According to ML-DFT (r2SCAN), Zr4Ni13C4 (No. 65) has a G of 85 GPa.
According to ML-DFT (r2SCAN), zinc dissolved at low concentration in Mn (elemental manganese) (No. 229) has a solution enthalpy referenced to the pure solute element of -0.2 eV.
According to ML-r2SCAN with HSE06 band edges, Si(110) with a Pd2Ge overlayer, with segregated Cl (remark: this method failed a lab check) has a Schottky barrier to the conduction band of 0.5 eV.
At the ML model of a dielectric-dependent hybrid + SOC level, SrHfO3/BaSnO3 on LSAT(001) (remark: this method failed a lab check) shows a valence band step from BaSnO3 to SrHfO3 of 0.3 eV.